A fitted model's guesses (not simulated directly).

[ML-r²SCAN] Li3NbSbRuO9 (P2_1): G-modulus = 82 GPa
[ML-HSE] LuS2 (P-1), (100) surface, from the bulk band edges: ionization potential = 6.38 eV
[ML-r²SCAN] HfO2 with a FeSc metal gate (remark: a learned potential made the glass): W_sep (unrelaxed) = 3.52 J/m^2
[ML-r²SCAN] Mg-Zn-Al compound MgZn4Al (F-43m): heat of formation = 0.05 eV atom⁻¹
[ML-r²SCAN+U] PbFeV3Se7(SeH)2·H2Se (P2_1/m): effective mass of electrons = 5.6 m_0
[ML-r²SCAN+U and PBEsol+U] Sr9Mn5Nb6Si9O44 (P2_1/c): high-frequency relative permittivity = 4.32
[ML-r²SCAN+U+rVV10] lithium rhenium oxide (LiReO3) (Pccn), (010) face: surface energy σ = 1.28 J/m^2
[ML-r²SCAN+rVV10] I-4 Cu2ZnGeTe4(001) on Fm-3m GeTe(110) (remark: this method failed a lab check): interfacial work of separation = 0.66 J/m^2